Formula	Space group	Case	Method	Remark	Result
orthorhombic LaScIn2	No. 47	-	ML-r2SCAN	-	formation energy -0.56 eV/atom
orthorhombic DyCoSn	No. 62	-	ML-r2SCAN	4f levels left out	estimated band gap 0.00 eV
tetragonal NbGaAl2	No. 119	-	ML-r2SCAN	-	shear modulus 113 GPa
cubic Mo	No. 223	isolated Pt solute atom	ML-r2SCAN	-	heat of solution from its element -0.48 eV
NaTaO3–KTa0.5Nb0.5O3 heterointerface grown on BaSnO3(001)	-	-	an ML model of a dielectric-dependent hybrid with spin–orbit coupling	this method failed a lab check	hole barrier from the first layer into the second -0.08 eV
tetragonal Cu2BeGeTeSe3	No. 82	vacancy-mediated Cu self-diffusion, ion charge: 1, path: the easiest	ML-HSE06 on a learned potential's paths	-	migration barrier 0.79 eV
Li5La6Si4WN15	P-4b2	temperature: 300	ML-r2SCAN	-	mean lattice thermal conductivity with one isotope of each element at 300 K by the Boltzmann equation in r2SCAN 3.05 W/(m K)
Pd2B on CdSe(10-10)	-	-	ML-r2SCAN with HSE06 band edges	this method failed a lab check	electron barrier 0.05 eV
WRh3/CdSe(10-10) metal-semiconductor junction	-	-	ML-r2SCAN	-	interface energy 1.23 J/m²
LaC2/Si(111) metal-semiconductor junction, with Se segregated at the interface	-	-	ML-r2SCAN with HSE06 band edges	this method failed a lab check	electron barrier 0.39 eV
NiPdTe2	Immm	(112) surface	ML-PBEsol	-	work function 4.83 eV
tetragonal RuCu2Au7	No. 128	(101) face	ML-r2SCAN	-	work function 4.97 eV
Ca3Au7Sb4	Imm2	-	ML-r2SCAN	-	plasma frequency 3.01 eV
Cd2TeSe	P-4m2	As on Se's site, in the growth that favours it most	ML-r2SCAN+rVV10 with HSE06 band edges	further charges may be stable	formation energy with Fermi level in mid gap 0.69 eV
triclinic C12H10Br3N2Sb	No. 2	-	ML-r2SCAN+rVV10	-	hole mass 4.5 m_e
cubic Cu(100)/tetragonal Cu2ZnSiTe4(001)	-	-	ML-r2SCAN+rVV10	this method failed a lab check	work of separation 1.37 J/m²
Ti2Ru5	Fmmm	-	ML-r2SCAN	-	plasma frequency 4.33 eV
CuAl3P2S2	P-4m2	S on P's site, in the growth that favours it most	ML-r2SCAN with HSE06 band edges	further charges may be stable	formation energy with Fermi level in mid gap 0.50 eV
Pb solute in Au at 400 K	-	-	ML-r2SCAN	-	free energy of segregation to grain boundaries -0.51 eV
bilayer of Ni2SbSe2	-	-	ML-r2SCAN+rVV10	this method failed a lab check	work of separation 0.492 J/m²
cubic HfPdSn(100)/tetragonal GeO2(100) interface	-	-	ML-r2SCAN+rVV10 with HSE06 band edges	-	valence offset (film less substrate) 3.53 eV
triclinic Cu2WO4	No. 2	vacancy-mediated W self-diffusion, ion charge: 2, path: the easiest	ML-r2SCAN+U on a learned potential's paths	-	migration barrier 1.83 eV
non-crystalline Ta/Ti-doped SiO2 (10 cation % Ta and 8 cation % Ti)	-	-	an ML model of a learned potential	-	density 2.71 g/cm³
orthorhombic SrSc2O2	No. 59	-	ML-r2SCAN	-	estimated band gap 0.00 eV
tetragonal La2RuAu3Al4	No. 115	-	ML-r2SCAN	-	plasma frequency 3.58 eV
Cu3Au(111) coating on rock salt-type VC(110)	-	-	ML-r2SCAN+rVV10	this method failed a lab check	work of separation 3.28 J/m²
monoclinic KFe(SO4)2	No. 12	(110) face, from the bulk band edges	ML-HSE06	-	ionization energy 9.56 eV
rhombohedral Ni(IO4)2	No. 148	-	ML-r2SCAN+rVV10	-	mean electron effective mass 0.54 m_e
hexagonal TaMn2	No. 194	-	ML-r2SCAN	-	shear modulus 110 GPa
Ba2FeSbO6	Fm-3m	(100) surface, from the bulk band edges	ML-HSE06	-	ionization energy 4.79 eV
cubic NdCd(100)/tetragonal Zr3GeO8(101) stack	-	-	ML-r2SCAN+rVV10 with HSE06 band edges	this method failed a lab check; 4f levels left out	electron barrier 0.85 eV
bilayer of CuSe	-	-	ML-r2SCAN+rVV10	this method failed a lab check	work of separation 0.374 J/m²